The numbers that follow are not calculations or measurements: all are machine-learned estimates of what the specified method would give. Some random noise has been added.

With the ML-HSE06 hybrid DFT functional, the binding energy (positive if they attract) (between neutral defects) for the Co_{i}-Fe_{Ge} associate in diamond-cubic germanium works out to 1.83 eV.
Q: What is the ML-HSE06 hybrid DFT total complex binding energy (summed formation energies of the neutral constituents minus that of the neutral cluster) for a vacancy decorated with three Sb and one Se on adjacent substitutional sites in diamond-cubic Ge (Fd-3m)? A: 6.50 eV.
With exchange and correlation described by ML-HSE06 hybrid DFT, the full dissociation energy (cost of separating the cluster into a vacancy and individual dopants, all neutral) for a cluster of two S and two B substituted next to a vacancy in diamond cubic Si (Fd-3m) is 7.35 eV.
If ML-HSE06 hybrid DFT is used for a pair made of substitutional barium on the silicon site and substitutional indium on the silicon site in zinc blende Si0.5Ge0.5 (an ordered alloy), the resulting binding energy of the complex (isolated defects minus complex) for neutral pair from neutral constituents is 0.5 eV.
In this work, the attachment energy (one extra neutral interstitial joining a neutral cluster, positive if bound) for the defect in Ge made by adding a single Cu interstitial to the dopant-decorated vacancy PV at the ML-HSE06 hybrid DFT level is about 3.6 eV.
With exchange and correlation described by ML-HSE06 hybrid DFT, the cumulative binding energy for the dopant-decorated vacancy N2C2V in Si-I (remark: all defects neutral) is about 5.95 eV.
ML-HSE06 hybrid DFT | Auᵢ-Clᵢ in germanium (Ge) | binding energy E_b (neutral defects, energy released on pairing) | 1.1 eV
With the ML-HSE06 hybrid DFT functional, the binding energy (energy cost of separating the pair) for neutral pair from neutral constituents for a complex of a Pd interstitial and a Be substitutional in Si works out to 2.1 eV.
For the total binding energy (fully separated minus clustered, neutral charge states throughout) for the GaBe3V cluster in germanium, the ML-HSE06 hybrid DFT value is 1.9 eV.
Going by ML-HSE06 hybrid DFT, the pair binding energy (energy released on pairing) for neutral pair from neutral constituents for Co on Si's site next to interstitial Hf in zinc-blende SiGe (F-43m, an ordered alloy) should be 2.11 eV.
The pairing energy (energy cost of separating the pair) for neutral defects for the H–Ag complex (H$_{Si}$–Ag$_{i}$) in zinc-blende SiGe (ordered alloy structure), according to ML-HSE06 hybrid DFT, is about 2.92 eV.
For the Mg$_{Si}$–N$_{i}$ pair in diamond cubic silicon (Fd-3m, No. 227), the ML-HSE06 hybrid DFT pair binding energy (neutral defects, > 0 is attractive) is about 1.7 eV.
